Throughout this document, values are a machine-learned model's estimates of what the named functional would produce, not calculations or measurements. Some random noise has been added.

Property: pair binding energy (energy of the isolated neutral defects minus that of the neutral pair); system: the Nb_i defect next to the Ag_i defect in germanium; ML-estimated HSE06 value: 0.5 eV.
[ML-estimated HSE06] The pair binding strength (energy by which the neutral pair lies below its separate neutral constituents) for one C atom in an interstitial position adjacent to the Ag-on-W substitution in bulk 2H-WS2 is 1.3 eV.
In ML-estimated HSE06, the interstitial trapping energy associated with interstitial Au held at the Al4V cluster in germanium (remark: all defects neutral) is 4.4 eV.
At the ML-estimated r2SCAN level, the segregation energy (energy change on moving the dopant from inside the semiconductor to its most stable interface site) for Sb at a site normally held by Si at an interface site in the amorphous Zr0.6Tm0.4O1.54N0.17/Si(001) stack (remark: an idealized interface; a learned potential made the glass) is -1.0 eV.
When the first-neighbour pair formed by the Pt_i defect and a single Y atom replacing Ge in rutile GeO2 is treated with ML-estimated HSE06, the pair dissociation energy (energy needed to split the neutral pair into isolated neutral defects) is 4.0 eV.
